Neural-network predictions for materials that may not exist (not simulated directly):

- ZrZnGa₂Rh₄F₂₄ [P1̄]: ML-r²SCAN estimated smallest direct gap 1.54 eV
- AcHAsO₃ [Pnna]: ML-r²SCAN estimated smallest direct gap 4.34 eV
- Tl₂NaCeBr₆ [P2₁/c]: ML-r2SCAN+U estimated smallest direct gap 2.29 eV
- RhSi₃As₃ [P3₂21]: ML-r²SCAN estimated smallest direct gap 1.12 eV
- GaIWO₆ [P2₁]: ML-r²SCAN estimated smallest direct gap 2.86 eV
- Te₁₉H₂₄N₄O₂ [P1]: ML-r2SCAN+rVV10 estimated smallest direct gap 0.92 eV
- DyCr(NO₃)₂ [R3̄]: ML-r2SCAN+U (remark: 4f levels left out) estimated smallest direct gap 2.96 eV
- Na3CaSc3Te7 [R3m]: ML-HSE estimated smallest direct gap 1.74 eV